orthorhombic NiAl2O4 (nickel aluminum oxide) (Pnma, #62), evaluated at temperature T = 300 K | ML-DFT (r2SCAN) | isotopically pure κph 11.5 W/m·K
Ge3TiTe8 (P3221), at 300 K | ML-DFT (r2SCAN) | isotopically pure κph 1.04 W/m·K
Al4Zn3Ga2Se12 (P-1), at 300 K | ML-DFT (r2SCAN) | isotopically pure κph 4.9 W/m·K
cubic MgSe (magnesium selenide) (F-43m, #216) | ML-DFT (r2SCAN) | isotopically pure average lattice thermal conductivity at 300 K (r2SCAN, BTE) 30.0 W/m·K
monoclinic Ta2S5 (tantalum sulfide) (C2/m, #12), evaluated at temperature T = 300 K | ML-r2SCAN+rVV10 | isotopically pure κph 11.0 W/m·K
tetragonal ordered Mg0.5Cd0.5S (P-4m2, #115) | ML-r2SCAN+rVV10 | isotopically pure average lattice thermal conductivity at 300 K (r2SCAN, BTE) 10.9 W/m·K
orthorhombic YSeBr (Pnma, #62), evaluated at temperature T = 300 K | ML-r2SCAN+rVV10 | isotopically pure κph 2.48 W/m·K
LaPu2N4 (Cmc21) | ML-DFT (r2SCAN) | isotopically pure average lattice thermal conductivity at 300 K (r2SCAN, BTE) 5.7 W/m·K